Surrogate-model predictions

Compound & Space group & Case & Theory & Remark & Result \\
\hline
Hf0.5Zr0.5O2 in hafnia's polar orthorhombic form, with Hf and Zr in alternate (001) planes & - & Na substituting for Hf next to a W atom occupying a Hf site & surrogate HSE06 & shallow levels aren't counted & E(+1/-1) − E_VBM 1.21 eV \\
beta-Si3N4 & - & Hf_Si substitutional defect in the first coordination shell of a single Be interstitial & ML-estimated HSE06 & - & fixed-charge binding energy for Hf_Si(0) + Be_i(+2) → Hf_Si–Be_i(+2) 0.46 eV \\
GeO2 & P3121 & interstitial P atoms carrying total charge +1, α-quartz & ML-r2SCAN & - & energy barrier for diffusion (excluding formation) 1.39 eV \\
hexagonal La2O3 & P-3m1 & As occupying one O site next to substitutional Y on the La site & surrogate HSE06 & shallow levels aren't counted & E(+7/+5) − E_VBM 1.02 eV \\
CaF2 & - & Be_int with charge +2, fluorite-type & ML-predicted r2SCAN & - & energy barrier for diffusion (excluding formation) 0.93 eV \\
sinoite (Si2N2O) & - & O_N substitution beside a Li_Si substitution & ML-HSE06 & - & binding energy of the pair in charge state -1 3.15 eV \\
4H-SiC & - & nearest-neighbor pair of Mg at a Si site and substitutional B on the Si sublattice & ML-predicted HSE06 & - & binding energy when E_F lies at the conduction band's bottom -0.86 eV \\
monoclinic ZrO2 & - & O_i defect immediately neighbouring N at a site normally held by O & ML-HSE06 & - & energy lowering upon pairing, N_O(+3) + O_i(0) → N_O–O_i(+3) 2.82 eV \\
polar orthorhombic HfO2 & - & extra Cu atom between lattice sites in the first coordination shell of Ca on the Hf sublattice & estimated HSE06 & - & binding energy (attraction positive) for Ca_Hf(-1) + Cu_i(+2) → Ca_Hf–Cu_i(+1) 1.19 eV \\
wurtzite GaN & P63mc & Fe_i defect directly beside the C-on-Ga substitution & estimated HSE06 & shallow levels aren't counted & ε(+3/+2) referenced to the valence band edge 0.93 eV \\
wurtzite AlN & P63mc & interstitial Cl next to interstitial N & ML-estimated HSE06 & - & binding energy (positive if they attract) (Fermi level at mid-gap) 2.11 eV \\
Y3Al5O12 & Ia-3d & diffusing As interstitials, q = +3, garnet & surrogate r2SCAN & - & diffusion barrier 1.26 eV \\
ZB InP & - & carbon on the indium site paired with a cobalt atom at an interstitial site & estimated HSE06 & - & binding energy (positive if they attract) (C_In(+1) + Co_i(+1) → C_In–Co_i(+2)) 0.1 eV \\
InGaZnO4 & P2/m & V_O-Cr_i complex, an ordered alloy & estimated HSE06 & - & binding energy of the pair in charge state +1 0.91 eV \\
bixbyite Y2O3 & - & one Ge atom in place of a host Y atom and B occupying one Y site side by side & surrogate HSE06 & - & binding energy (positive if they attract) (between neutral defects) 0.9 eV \\
rock-salt MgO & - & nearest-neighbor pair of a N interstitial and a Be interstitial & ML-estimated HSE06 & - & stabilization energy of the pair in Be_i(0) + N_i(-1) → Be_i–N_i(-1) 1.03 eV \\
alpha-Al2O3 & R-3c & C_Al substitution paired with a Cd_Al substitution & estimated HSE06 & shallow levels aren't counted & transition level above valence band (+2/+1) 0.53 eV \\
alpha-quartz SiO2 & P3221 & phosphorus substituting for oxygen next to a P_O substitution & ML-predicted HSE06 & - & binding energy of the 0 complex 2.99 eV \\
Ge & - & Ni_Ge with a neighbouring V_Ge carrying total charge -2, diamond-cubic & surrogate r2SCAN & - & diffusion barrier 1.13 eV \\
rutile TiO2 & P42/mnm & C on Ti's site next to interstitial vanadium (V, which isn't a vacancy) & ML-estimated HSE06 hybrid DFT & - & pair binding energy ((C_Ti-vanadium_i)^{-} formed from C_Ti^{-} + vanadium_i^{0}, energy cost of separating the pair) 1.63 eV \\
cubic BN & - & Ge_i [+2] & ML-predicted r2SCAN & - & migration enthalpy 2.64 eV \\
diamond & - & Pd at a site normally held by C as a nearest neighbour of a single Bi atom replacing C & estimated HSE06 & - & Fermi-level-dependent binding energy at the valence band's top 0.34 eV \\
litharge-type SnO & - & +2 state of the interstitial C atom & ML-r2SCAN & - & diffusion barrier 1.07 eV \\
silicon & - & Zr in interstitial configuration in the +1 charge state & ML-estimated r2SCAN & - & activation energy for migration 2.3 eV \\
zinc-blende ZnSe & - & single Si atom replacing Zn as a nearest neighbour of a single O atom replacing Se & ML-estimated HSE06 & - & charge-neutral pair binding energy 0.71 eV \\
cuprite Cu2O & - & interstitial Ba in the +2 charge state & ML-predicted HSE06 & - & migration energy 0.51 eV \\
bulk 2H-WSe2 & - & substitutional As on the W site and the S_Se substitutional defect side by side & surrogate HSE06 & - & binding energy of the neutral pair 0.01 eV \\
zinc-blende BAs & - & Sb at a B site next to Sc at a B site & ML-HSE06 & - & binding energy (positive if they attract) (Sb_B(+2) + Sc_B(0) → Sb_B–Sc_B(+2)) 0.01 eV \\
ZnTe & F-43m & Pd migration by the interstitial mechanism, zinc-blende, charge +2 & surrogate r2SCAN & - & migration barrier 0.5 eV \\
2H-MoS2 & P63/mmc & one Ni atom in an interstitial position paired with the Fe_i defect at nearest-neighbour distance & ML-predicted HSE06 & shallow levels aren't counted & thermodynamic +2/+1 level above the valence band 0.47 eV \\
zinc-blende GaAs & - & complex of an interstitial O atom and N substituting for As at nearest-neighbour separation & ML-predicted HSE06 & - & binding energy (positive if they attract) (Fermi level at the valence band's top) 0.57 eV \\
hafnon, HfSiO4 & - & In on Hf's site next to Si on Hf's site & ML-estimated HSE06 & shallow levels aren't counted & ε(0/-1) measured down from the conduction band edge 6.26 eV \\